Estimates for ideal, clean interfaces

When Pbcm TlF(100) on I-42d CuBS2(101) is calculated with ML-r2SCAN+rVV10, the work of separation is 0.43 J/m². When In$_2$S$_3$(001) with a LaPb$_3$(100) overlayer is calculated with ML-r2SCAN+rVV10 (remark: this method failed a lab check: work of separation), the work of separation is 1.14 J/m². When α-W(100) with a VRh$_3$(110) overlayer is calculated with ML-r2SCAN+rVV10, the work of separation is 5.83 J/m². When LaCuOS(101) with an Au(111) overlayer is calculated with ML-r2SCAN+rVV10 (remark: this method failed a lab check: work of separation), the work of separation is 0.97 J/m². We ran ML-r2SCAN+rVV10 on MoO$_3$(100) with a CaGeN$_2$(110) overlayer and found that its work of separation is 0.76 J/m². When CoAsS(100) with a K(110) overlayer is calculated with ML-r2SCAN+rVV10 (remark: this method failed a lab check: work of separation), the work of separation is 1 J/m². When TbPO$_4$(100) with a HfPdSn(110) overlayer is calculated with ML-r2SCAN+rVV10, the work of separation is 1.63 J/m². When the Zr(0001)–PtSi(210) interface is calculated with ML-r2SCAN+rVV10 (remark: this method has passed no lab check, and failed one on pairs that react), the work of separation is 3.73 J/m². When GeS(100) with a ThSiO$_4$(100) overlayer is calculated with ML-r2SCAN+rVV10, the work of separation is 0.51 J/m². When the Al(001)–Ti-terminated Ti$_2$AlN(0001) interface is calculated with ML-r2SCAN+rVV10 (remark: this method has passed no lab check, and failed one on pairs that react), the work of separation is 4.11 J/m². When P42/mnm RuO2(110) on P42/mnm MgF2(100) is calculated with ML-r2SCAN+rVV10 (remark: this method failed a lab check: work of separation), the work of separation is 0.57 J/m². We ran ML-r2SCAN+rVV10 on LaSF(001) with an orthorhombic CsPbBr$_3$(010) overlayer and found that its work of separation is 0.6 J/m². We ran ML-r2SCAN+rVV10 on YNi$_2$(111) with a Zr$_2$Ni(110) overlayer and found that its work of separation is 4.27 J/m². When Cu(100) with a Ta$_2$Si(211) overlayer is calculated with ML-r2SCAN+rVV10, the work of separation is 3.87 J/m². We ran ML-r2SCAN+rVV10 on C2/c Li3TaO4(001) on Fd-3m CoAl2O4(100) and found that its work of separation is 1.88 J/m². When the Mg(0001)–Ta-terminated tungsten carbide-structured TaN(0001) interface is calculated with ML-r2SCAN+rVV10 (remark: this method has passed no lab check, and failed one on pairs that react), the work of separation is 2.94 J/m². We ran ML-r2SCAN+rVV10 on CuAu$_3$(110) with a hexagonal NbN(10-11) overlayer and found that its work of separation is 3.25 J/m². We ran ML-r2SCAN+rVV10 on Ag$_3$AsS$_4$(110) with a ZnO(10-10) overlayer and found that its work of separation is 0.68 J/m². We ran ML-r2SCAN+rVV10 on P4/mbm Mo3B2(110) on P6322 Ni3N(10-11) and found that its work of separation is 5.43 J/m². We ran ML-r2SCAN+rVV10 on ThIr$_5$(0001) with a Mo(110) overlayer and found that its work of separation is 5.82 J/m². We ran ML-r2SCAN+rVV10 on the Ce(111)–ZnO(11−20) interface (remark: this method failed a lab check: a work of adhesion's change between two substrates) and found that its work of separation is 2.37 J/m². When ZrRh$_3$(110) with a Ta$_2$GaC(0001) overlayer is calculated with ML-r2SCAN+rVV10, the work of separation is 5.74 J/m². When P-3m1 PtS2(0001) on F-43m GaN(111)A is calculated with ML-r2SCAN+rVV10, the work of separation is 1.53 J/m². When SrF$_2$(110) with a CoGe$_2$(110) overlayer is calculated with ML-r2SCAN+rVV10 (remark: this method failed a lab check: work of separation), the work of separation is 0.54 J/m². We ran ML-r2SCAN+rVV10 on Pm-3m TbZn(110) on Pm-3m LaZn(110) and found that its work of separation is 1.98 J/m². When Mo$_2$C(111) with a FeNi$_3$(100) overlayer is calculated with ML-r2SCAN+rVV10, the work of separation is 4.39 J/m². When I-42m Ag2ZnSnS4(001) on P4/nmm WO3(001) is calculated with ML-r2SCAN+rVV10, the work of separation is 0.4 J/m². We ran ML-r2SCAN+rVV10 on Sr$_4$P$_2$O(110) with an AgCd$_2$GaS$_4$(010) overlayer and found that its work of separation is 0.93 J/m². When Pb$_2$ZrTiO$_6$(100) [perovskite (110)] with a Gd$_2$BiO$_2$(001) overlayer is calculated with ML-r2SCAN+rVV10 (remark: this method failed a lab check: work of separation), the work of separation is 2.16 J/m². When TiTc(111) with a Pd(110) overlayer is calculated with ML-r2SCAN+rVV10, the work of separation is 5.39 J/m². When V$_3$Ge(110) with a Nb$_2$GaC(0001) overlayer is calculated with ML-r2SCAN+rVV10, the work of separation is 4.62 J/m². We ran ML-r2SCAN+rVV10 on TmTl(111) with a Re(10-11) overlayer and found that its work of separation is 3.12 J/m².